compound	method	result
In0.1875Al0.8125P/Al0.25Ga0.75As0.0625P0.9375 heterojunction on a (001) InP substrate	ML-HSE06+SOC	predicted bandgap of Al0.25Ga0.75As0.0625P0.9375 0.95 eV
MgS0.4375Se0.5625/Si0.90625Sn0.09375 heterojunction on a (001) Si0.75Ge0.25 substrate	ML-HSE06+SOC	predicted bandgap of Si0.90625Sn0.09375 0.86 eV